Learned estimates of DFT results for materials that may not exist (not first-principles results).

According to ML-r2SCAN+U, AcCoRuO6 (P312) has a Drude plasma frequency of 0.79 eV.

At the ML-r2SCAN with HSE06 band edges level, a hydrogen interstitial in MgMoO4·H2O (P-1, triclinic) (remark: further charges may be stable) shows an acceptor level (−/0) above E_v of 5.14 eV.

According to ML-r2SCAN+rVV10, Cs4 Na2 Se3 (I-42d, tetragonal) (calculated at 300 K) has an isotopically pure lattice thermal conductivity of 0.56 W/mK.

According to ML-r2SCAN with HSE06 band edges, the BeAu/c-BN(110) metal-semiconductor junction (remark: this method failed a lab check) has an E_c − E_F at the interface of 2.68 eV.

At the ML-r2SCAN level, a (0001)-oriented Ga2 Ni4 Ru1 surface (R-3m, rhombohedral) shows a vacuum work function of 4.59 eV.

At the ML-r2SCAN and r2SCAN+rVV10 level, Ge1 Sb2 Se4 (R-3m, rhombohedral) shows an electronic dielectric constant of 26.5.

At the ML-r2SCAN level, Ga2 La3 Ni1 (Pnma, orthorhombic) shows a modulus of elasticity in shear of 17.1 GPa.

According to ML-r2SCAN, a (1 1 0)-oriented K3 U1 surface (Pm-3m, cubic) has a vacuum work function of 2.27 eV.

According to ML-HSE06+D3, Cd1 O3 Zr1 (R-3, rhombohedral) has a predicted band gap of 4.91 eV.

At the ML-r2SCAN level, Tl3Ni on amorphous Al2O3 (remark: a learned potential made the glass) shows an unrelaxed work of separation of 0.28 J/m2.

According to ML-r2SCAN, Tc2NiBi3O9 (P2) has a predicted band gap of 0.81 eV.

According to ML-r2SCAN with hybrid band edges, an amorphous Hf0.8P0.2O2.1 gate dielectric on MoSe2 monolayer (remark: a learned potential made the glass; this method failed a lab check) has an electron barrier height of 1.96 eV.

At the ML-r2SCAN with hybrid band edges level, an amorphous Ti0.7In0.3O1.85 gate dielectric on GaN (remark: a learned potential made the glass; this method failed a lab check) shows an electron barrier height of 0.49 eV.

According to ML-r2SCAN+rVV10, Cu1 Rb3 Se2 (R-3c, rhombohedral) has a formation energy from the elements of -1.03 eV/atom.

At the ML model of a learned potential level, amorphous Mg0.38Al0.38Ta0.17Si0.07O1.515 shows a dens. of 4.17 g/cm³.

At the ML-HSE06 level, a vacant scandium site in Cs1 Sc3 Te5 (P21/m, monoclinic) (remark: further charges may be stable) shows an acceptor level (−/0) above E_v of 0.06 eV.